Estimated by a model fitted to DFT

According to surrogate DFT-HSE06, a defect pair of Al incorporated on the Sc sublattice and an O-site vacancy in cubic scandia (remark: shallow levels aren't counted) has a (2+/+) level relative to the valence band maximum of 3.82 eV.